Estimates, from a fitted model

compound | ML-estimated volume per atom [Å³ per atom]
Cs0.9Rb0.1DyF6, 17.82
Ni5Se3Sm2, 16.60
As2H2HoKO8, 13.36
Mo4NdPd4Se4, 17.81
B2Fe3N11Tm6, 11.59
Cu2ZnI4, 31.3
Pb2Zn, 25.4
YbGa7Pd3, 16.46
Co0.95Sn0.05H4Cl2O2, 12.39
Eu3In15Ni2, 23.9
Br2C6F18Pt2Tc, 16.23
Cu2P1.95Bi0.05Sm, 16.64
FeSn12, 25.6
R32 EuFe3La4O12, 12.91
Ce2In2Bi, 29.7
TaVTe5, 26.5